A fitted model's guesses for real and hypothetical materials.

We ran ML-DFT (r2SCAN) on the 4H-SiC(0001)/Cr interface and found that its γ_int is 2.31 J m-2. We ran ML-DFT (r2SCAN) on the O-terminated diamond(100)/ScAu interface and found that its γ_int is -6.18 J m-2. When the In₂AsP(110)/NbN interface is calculated with ML-DFT (r2SCAN), the γ_int is 0.64 J m-2. We ran ML-DFT (r2SCAN) on HfIr3 on SiGe(001) and found that its γ_int is 0.23 J m-2.